Values estimated by a neural network for known or invented materials (not first-principles results)

Y3V8Bi9O38 (I-42m)
functional: ML-r²SCAN shifted to the HSE06 gap
ordinary refractive index at 589 nm: 2.30

Tl<sub>2</sub>CuCaF<sub>6</sub> (thallium copper calcium fluoride) (I4/mmm)
functional: ML-r²SCAN shifted to the HSE06 gap
ordinary refractive index at 589 nm: 1.70

Cu<sub>2</sub>RbPS<sub>4</sub> (I-42m)
functional: ML-r²SCAN+rVV10 shifted to the HSE06 gap
ordinary refractive index at 589 nm: 2.53

Ca<sub>2</sub>Ag<sub>3</sub>AsO<sub>6</sub> (P3<sub>1</sub>12)
functional: ML-r²SCAN shifted to the HSE06 gap
ordinary refractive index at 589 nm: 2.17

Sm<sub>2</sub>Si<sub>2</sub>O<sub>5</sub>S<sub>2</sub> (I4/mmm)
functional: ML-r²SCAN shifted to the HSE06 gap
ordinary refractive index at 589 nm: 2.04

Cs2AsBr5 (I4mm)
functional: ML-r²SCAN+rVV10 shifted to the HSE06 gap
ordinary refractive index at 589 nm: 2.13

NaSr<sub>3</sub>AuO<sub>6</sub> (sodium strontium gold oxide) (R-3c)
functional: ML-r²SCAN shifted to the HSE06 gap
ordinary refractive index at 589 nm: 2.14

Ca<sub>3</sub>Ge<sub>2</sub>O<sub>7</sub> (I4/mmm)
functional: ML-r²SCAN shifted to the HSE06 gap
ordinary refractive index at 589 nm: 1.89